Values estimated by a neural network for materials that may not exist (not calculations).

* LiFeSn₄O₁₀ (space group Pnc2, no. 30): ML-r²SCAN+U and HSE06 largest longitudinal e 0.19 C/m²
* ordered Sr₀.₅Ca₁.₅Ge (space group Pmc2₁, no. 26): ML-DFT (r2SCAN) largest longitudinal e 0.33 C/m²
* BaSrPaO₄ (space group F4̄3m, no. 216): ML-DFT (r2SCAN) largest longitudinal e 0.54 C/m²
* LiFeZr₄O₁₀ (space group Pnc2, no. 30): ML-r²SCAN+U and HSE06 largest longitudinal e 0.79 C/m²
* Ag₂InAlSe₄ (space group I4̄2m, no. 121): ML-DFT (r2SCAN) largest longitudinal e 0.25 C/m²
* ScNb₃(AsO₄)₆ (space group R3, no. 146): ML-DFT (r2SCAN) largest longitudinal e 0.16 C/m²
* VC10N2H8O3 (space group I222): ML-r²SCAN+rVV10 and HSE06 largest longitudinal e 0.06 C/m²
* FeTaSbO₆ (space group P4₂nm, no. 102): ML-r²SCAN+U and HSE06 largest longitudinal e 0.37 C/m²
* MgV₂(AsO₄)₂F₂ (space group P1, no. 1): ML-r²SCAN+U and HSE06 largest longitudinal e 1.17 C/m²
* Ti₂SiPb₉O₁₅ (space group P4̄m2, no. 115): ML-DFT (r2SCAN) largest longitudinal e 0.39 C/m²
* SrPd₂SiSe₄ (space group I222, no. 23): ML-r²SCAN+rVV10 and r²SCAN largest longitudinal e 0.42 C/m²
* RhAsS (space group Pca21): ML-DFT (r2SCAN) largest longitudinal e 0.18 C/m²
* Li₂Fe₂NiTe₉O₂₄ (space group Ama2, no. 40): ML-r²SCAN+U and HSE06 largest longitudinal e 0.72 C/m²
* AlGa₂InS₄ (space group I4̄2m, no. 121): ML-DFT (r2SCAN) largest longitudinal e 0.36 C/m²
* BaCaMnO4 (space group I4mm): ML-r²SCAN+U and HSE06 largest longitudinal e 1.03 C/m²
* CaIn₂TeSe₃ (space group P1, no. 1): ML-r²SCAN+rVV10 and r²SCAN largest longitudinal e 0.41 C/m²
* Y(H2PO4)3 (space group R3c): ML-DFT (r2SCAN) largest longitudinal e 0.32 C/m²
* Sr₃Er₄O₉ (space group R32, no. 155): ML-DFT (r2SCAN) largest longitudinal e 0.12 C/m²
* Na₃SbTe₄ (space group P4̄2₁c, no. 114): ML-DFT (r2SCAN) largest longitudinal e 0.60 C/m²
* ScHfTaO₆ (space group P4₂nm, no. 102): ML-DFT (r2SCAN) largest longitudinal e 0.13 C/m²
* LaCoSeO₆ (space group P312, no. 149): ML-r²SCAN+U largest longitudinal e 0.32 C/m²
* Co₂CrO₃(PO₄) (space group Cm, no. 8): ML-r²SCAN+U and HSE06 largest longitudinal e 1.46 C/m²
* C₁₂H₂₄Br₂SrCl₆O₇ (space group C2, no. 5): ML-r²SCAN+rVV10 and r²SCAN largest longitudinal e 0.12 C/m²
* Ag₂CdSiO₂Se₂ (space group C2, no. 5): ML-r²SCAN+rVV10 and r²SCAN largest longitudinal e 0.51 C/m²
* CsHSeO₃ (space group P2₁2₁2₁, no. 19): ML-DFT (r2SCAN) largest longitudinal e 0.06 C/m²
* NaGaTe₂ (space group I4̄2d, no. 122): ML-r²SCAN+rVV10 and r²SCAN largest longitudinal e 0.24 C/m²
* CdSnAsP (space group Cc, no. 9): ML-DFT (r2SCAN) largest longitudinal e 0.10 C/m²
* Mg2Cd2OSe3 (space group C2): ML-r²SCAN+rVV10 and r²SCAN largest longitudinal e 0.44 C/m²
* Co₃S₂O₄ (space group P2₁2₁2₁, no. 19): ML-r²SCAN+U+rVV10 and r²SCAN+U largest longitudinal e 0.08 C/m²
* Na₂Zn₃Pb₃N₁₂ (space group I4̄2d, no. 122): ML-DFT (r2SCAN) largest longitudinal e 0.18 C/m²
* CuB₃S₄ (space group P6₃mc, no. 186): ML-r²SCAN+rVV10 and r²SCAN largest longitudinal e 0.18 C/m²